None of the values below was calculated or measured; each is a machine-learned estimate of what the named method would yield. Some random noise has been added.

Here the interfacial segregation energy (energy at the preferred interface site, taking the semiconductor interior as zero) for As on the Si sublattice at the interface of amorphous Hf0.7Ga0.3O1.85 on SiGe3(001) (remark: an idealized interface; a learned potential made the glass) is given by ML-estimated r2SCAN as about -0.2 eV.
[ML-estimated r2SCAN] The best-site segregation energy for the CuAl/Si(001) interface with the Nb_i defect (remark: an idealized interface) is -1.3 eV.
The interfacial segregation energy (energy at the preferred interface site, taking the semiconductor interior as zero) obtained with ML-estimated r2SCAN for an interstitial Fe atom at the interface between Ti2Pd3 and Si(001) (remark: an idealized interface) is -1.77 eV.
The ML-estimated r2SCAN prediction for the interface segregation energy (referenced to the dopant inside the semiconductor, negative if the best interface site attracts it) of interstitial S at the Si(001) face beneath a layer of Hf2Pd (remark: an idealized interface) is about -3.5 eV.
If ML-estimated r2SCAN is used for W (bcc) on Ge(001) with a single vanadium interstitial at the interface (remark: an idealized interface), the resulting interfacial segregation energy is -3.1 eV.
In the case of Mg occupying one Si site at the Si(110) face beneath a layer of Ti (remark: an idealized interface), the interface segregation energy (lowest-energy interface site minus semiconductor bulk site) from ML-estimated r2SCAN is -2.99 eV.
Checked the ML-estimated r2SCAN energy of segregation (dopant at the optimal interface site minus dopant in the semiconductor) for the TiSi/SiGe(110) heterointerface hosting one B atom in place of a host Si atom (remark: an idealized interface) and got about -1.39 eV.
Entry for the Sc3Si5 (AlB2 type with ordered vacancies)/Si(001) heterointerface hosting interstitial Hf (remark: an idealized interface): ML-estimated r2SCAN segregation energy (best interface site versus semiconductor bulk, negative values favour pile-up) = -1.55 eV.
ML-estimated r2SCAN dopant segregation energy for P on a host lattice site at the interface of ZrAg on Si(001) (remark: an idealized interface): about -1.80 eV.
Question: For the amorphous Hf0.7Al0.3O1.59N0.18/SiGe(001) interface with Te on a host lattice site (remark: an idealized interface; a learned potential made the glass), what is the segregation energy (final minus initial energy as the dopant leaves the semiconductor interior for the best interface site) in ML-estimated r2SCAN? Answer: about -0.98 eV.
ML-estimated r2SCAN predicts the energy of segregation (dopant at the optimal interface site minus dopant in the semiconductor) for Co at an interstitial site at the interface of Si(001) with an overlayer of amorphous Ta0.6Si0.4O2.3 (remark: an idealized interface; a learned potential made the glass) to be about 0.0 eV.
For the Mo/SiGe(001) interface with one Sc atom in an interstitial position (remark: an idealized interface), we find the ML-estimated r2SCAN segregation energy (best interface site versus semiconductor bulk, negative values favour pile-up) to be -2.56 eV.
Going by ML-estimated r2SCAN, the interfacial segregation energy (energy at the preferred interface site, taking the semiconductor interior as zero) for the Cr_i defect placed at the NbGe2-on-Ge(110) interface (remark: an idealized interface) should be -2.45 eV.
For an extra W atom between lattice sites at the interface that Ge(001) forms with NiSb (remark: an idealized interface), ML-estimated r2SCAN gives the interface segregation energy (referenced to the dopant inside the semiconductor, negative if the best interface site attracts it) as -3.5 eV.
The ML-estimated r2SCAN data give the segregation energy (final minus initial energy as the dopant leaves the semiconductor interior for the best interface site) for the Cu interstitial at the ZrRh3 (relaxed from COD 1539035)/Si(001) interface (remark: an idealized interface) as -0.9 eV.
In the ML-estimated r2SCAN description of one Mo atom in an interstitial position at the ZrPt3/SiGe(110) interface (remark: an idealized interface), the interface segregation energy (lowest-energy interface site minus semiconductor bulk site) is about -1.0 eV.
The bulk-to-interface transfer energy (dopant energy at the best interface site minus that in the semiconductor) obtained with ML-estimated r2SCAN for the S-on-Ge substitution placed at the TiAl3-on-Ge(001) interface (remark: an idealized interface) is about -1.8 eV.
The value we adopt for the ML-estimated r2SCAN bulk-to-interface transfer energy (dopant energy at the best interface site minus that in the semiconductor) of the Sr/Ge(111) interface with Sb at a site normally held by Ge (remark: an idealized interface) is about -1.0 eV.
